Machine-learning estimates for materials that may not exist (not calculations):

ML-r2SCAN with HSE06 band edges gives a hydrogen interstitial in orthoenstatite-type MgGeO3 (growth conditions giving the lowest defect formation energy) (remark: further charges may be stable) a defect formation energy of the +1 charge state for EF at the valence band edge of -2.15 eV.
ML-r2SCAN with HSE06 band edges predicts that sodium-site palladium in sodium thallium oxide (NaTlO2) in R-3m, No. 166 (growth conditions giving the lowest defect formation energy) (remark: further charges may be stable) has a defect formation energy of the +1 charge state for EF at the valence band edge of -0.40 eV.
ML-r2SCAN+rVV10 with HSE06 band edges predicts that cadmium-site erbium in cadmium iron telluride (CdFeTe2) in P3m1, No. 156 (growth conditions giving the lowest defect formation energy) (remark: further charges may be stable) has a defect formation energy of the +1 charge state for EF at the valence band edge of 0.66 eV.
ML-r2SCAN+rVV10 with HSE06 band edges predicts that Y on In's site in In2MoO4(TeO3)2 in P21/c (in the growth that favours it most) (remark: further charges may be stable) has a defect formation energy of the +1 charge state for EF at the valence band edge of -0.63 eV.
ML-r2SCAN with HSE06 band edges gives sodium-site iron in NaGaSeS in I212121, No. 24 (growth conditions giving the lowest defect formation energy) (remark: further charges may be stable) a defect formation energy of the +1 charge state for EF at the valence band edge of -0.92 eV.
ML-r2SCAN with HSE06 band edges predicts that oxygen-site nitrogen in Mg2SiO4 in Pnma, No. 62 (growth conditions giving the lowest defect formation energy) (remark: further charges may be stable) has a defect formation energy of the +1 charge state for EF at the valence band edge of 1.64 eV.
ML-r2SCAN with HSE06 band edges gives interstitial Se in BiVSe4 in I41/a (in the growth that favours it most) (remark: further charges may be stable) a defect formation energy of the +1 charge state for EF at the valence band edge of 0.87 eV.
ML-r2SCAN with HSE06 band edges gives Sb on Ge's site in SrCu2GeS4 in P3221 (in the growth that favours it most) (remark: further charges may be stable) a defect formation energy of the +1 charge state for EF at the valence band edge of 0.27 eV.
ML-r2SCAN with HSE06 band edges gives C on O's site in Sr9Cu2Zn4O14 in C2/m (in the growth that favours it most) (remark: further charges may be stable) a defect formation energy of the +1 charge state for EF at the valence band edge of 5.07 eV.
ML-r2SCAN+rVV10 with HSE06 band edges gives N on S's site in BaS3 in P-421m (in the growth that favours it most) (remark: further charges may be stable) a defect formation energy of the +1 charge state for EF at the valence band edge of 2.40 eV.
ML-r2SCAN with HSE06 band edges predicts that Al on La's site in La2S3 in P-1 (in the growth that favours it most) (remark: further charges may be stable) has a defect formation energy of the +1 charge state for EF at the valence band edge of 0.97 eV.
ML-r2SCAN with HSE06 band edges gives Br on O's site in ZnGeO3 in R-3 (in the growth that favours it most) (remark: further charges may be stable) a defect formation energy of the +1 charge state for EF at the valence band edge of 0.04 eV.